Rough figures, taken from calculations and perturbed at random

## HfZrO₄ (space group Pc, no. 7), hydrogen-tantalum pair (Hᵢ–Ta_Hf), atomically ordered alloy
approximate HSE06 results
transition level below conduction band (-1/-2): 0.42 eV